In place of calculations or measurements, all entries below give a machine-learned model's estimate of what the named method would yield. Some random noise has been added.

In this work, the work of adhesion (energy per area to part the interface into relaxed surfaces, leaving the impurity where the energy is lower) for an overlayer of Sb (0001) on Hf-terminated aluminium diboride-structured HfB2 (0001) with 2.9 atoms/nm² of boron at the buried interface (remark: not checked against measurements) at the ML-predicted r2SCAN meta-GGA level is about 2.08 J m-2.
According to ML-predicted r²SCAN+rVV10, the relaxed work of adhesion for an interface holding fluorine at an areal density of 5.5 nm^-2 between CuPd (110) and anti-anatase-structured Mo2N (001) (remark: this method has passed no lab check, and failed one on pairs that react) equals 1.3 J m-2.
ML-predicted r²SCAN+rVV10 predicts the work of separation (relaxed, with the impurity staying on whichever surface gives the lower energy) for a film of Mo (110) on Hf-terminated orthorhombic perovskite-structured SrHfO3 (101) with an amount of oxygen equivalent to 1 ML at the interface (remark: this method failed a lab check: a work of adhesion's change between two substrates) to be 0.82 J m-2.
We report the ML-predicted r2SCAN meta-GGA relaxed adhesion energy (work per area to split the interface, minimized over which surface keeps the impurity) for V (110) on lithium niobate-structured LiTaO3 (10-10) with manganese impurities at 1.3e15 cm⁻² trapped beneath the film (remark: not checked against measurements) as 1.7 J m-2.
ML-predicted r2SCAN meta-GGA | boron on the Si sublattice in the interfacial region of Lu/SiGe (100) (remark: an idealized interface) | bulk-to-interface segregation energy | about -0.3 eV
The ML-predicted r2SCAN meta-GGA number for the segregation energy (dopant energy at the best interface site minus that inside the semiconductor) of an extra nitrogen atom between lattice sites at the interface of ZrMo2 (relaxed from COD 1522745) on Si (100) (remark: an idealized interface) is -2.1 eV.
Applied to the Ag (111)/Ti-terminated 211 MAX-structured Ti2SC (0001) junction incorporating chlorine at 9.7 atoms per nm² (remark: not checked against measurements), ML-predicted r2SCAN meta-GGA gives the separation energy per unit area (after relaxation, impurity kept on the side that minimizes the energy) as about 0.10 J m-2.
Within the ML-predicted HSE06 hybrid DFT approximation, the binding energy (neutral defects, energy released on pairing) for the gold-lithium pair (Au$_\text{i}$–Li$_\text{i}$) in zincblende silicon carbide takes the value 1.8 eV.
As for interstitial boron added to a vacancy decorated with one Sb on adjacent substitutional sites in α-germanium (remark: all defects neutral), the incremental interstitial binding energy with ML-predicted HSE06 hybrid DFT comes out at 5.3 eV.
Method: ML-predicted r2SCAN meta-GGA; property: segregation energy per atom (most stable interface position minus a position inside the semiconductor); structure: an interstitial sulfur atom at the ScGe/SiGe (100) interface (remark: an idealized interface); value: -1.8 eV.
The entry for W (110) on N-terminated TaN (11-21) (ε-TaN type) with 13.6 fluorine atoms per square nanometre trapped beneath the film (remark: this method has passed no lab check, and failed one on pairs that react) records the ML-predicted r²SCAN+rVV10 relaxed interfacial work of separation as 0.5 J m-2.
At the ML-predicted r2SCAN meta-GGA level, the work of separation (relaxed, with the impurity staying on whichever surface gives the lower energy) for Sb (0001) in contact with wurtzite-structured GaN (11-20) across an interface containing an amount of boron equivalent to 0.43 ML (remark: not checked against measurements) is 0.3 J m-2.
